According to ML-r2SCAN meta-GGA, YCu2Ga in P63/mmc has a Drude plasma energy ħΩ_p of 5.08 eV. According to ML-r²SCAN+rVV10, BaCaZnBi in F-43m (remark: without LO-TO splitting) has a highest-frequency Γ mode without LO–TO splitting of 142 cm^-1. According to ML-r2SCAN meta-GGA, amorphous SiO2/HfO2 with an oxide layer of 75% B and 25% Dy (remark: a learned potential made the glass; this method failed a lab check; the HfO2 is largely crystalline) has a change in threshold voltage of -0.230 V. According to ML-r²SCAN with HSE06's shift, Sb0.8Si0.11Mg0.06Te0.03 glass (remark: a learned potential made the glass; this method failed a lab check) has a predicted optical band gap Eg from the Tauc plot of 0.35 eV. At the ML-r2SCAN meta-GGA level, a (103) slab of Y4FeZn3 in P4/mmm shows a vacuum work function of 3.33 eV. At the ML-r2SCAN meta-GGA level, AgSbPtS3 in P212121 shows a K0 of 39.1 GPa. According to ML-r2SCAN meta-GGA, Sc6CrB7Ru6 in P-1 has a predicted band gap Eg of 0.00 eV. At the ML-r2SCAN meta-GGA level, glassy Zr0.66W0.34 (remark: a learned potential made the glass) shows a mass density of 9.85 g/cm³. According to an ML model of the study of adsorption in HSE06 (starting from r²SCAN+rVV10's structures), a (110) slab of CaW4O12 in Im-3m has a CO adsorption energy (HSE06) of -1.01 eV. At the ML-r²SCAN+rVV10 level, the (100) surface of La3TbO4F4 in Cc (remark: 4f levels left out) shows an ionization potential (IP) of 5.65 eV. At the ML-HSE06 hybrid DFT level, the point defect F_Se in Bi2Se3 in R-3m (remark: further charges may be stable) shows a (+1/0) donor level above the valence band of 0.80 eV. According to ML-HSE06+SOC, In0.4375Ga0.5625Sb/In0.25Al0.75As0.25Sb0.75 on In0.875Al0.125As(001) (remark: this method failed a lab check) has a CBM of In0.25Al0.75As0.25Sb0.75 relative to In0.4375Ga0.5625Sb of 0.45 eV.